Machine-learning estimates, not calculations

Task: estimate the ML-predicted HSE result for a Si–Co defect pair (Si_O–Co_i) in monoclinic hafnium oxide (P21/c, no. 14).
Answer: binding energy of the complex ((Si_O-Co_i)^+7 from Si_O^+6 + Co_i^+1, energy cost of separating the pair) -0.78 eV

Task: estimate the surrogate HSE result for an Al–Fe defect pair (Al_Si–Fe_i) in zincblende silicon carbide.
Answer: binding energy of the complex ((Al_Si-Fe_i)^+2 from Al_Si^0 + Fe_i^+2, energy cost of separating the pair) 1.46 eV